Machine-learning estimates, not calculations

Si, complex formed by an interstitial Cu atom and a N substitutional | ML-estimated DFT-HSE06 | binding energy of the complex (neutral pair from neutral constituents, positive means attraction): 1.62 eV